Calculated results with some random noise added

wurtzite AlN (P63mc), O on N's site next to Sc on Al's site; approximate DFT-HSE06; (0/-) CTL above the VBM 5.08 eV
hexagonal La2O3 (P-3m1), Ge on La's site next to N on O's site; approximate DFT-HSE06; (3+/2+) CTL above the VBM 1.62 eV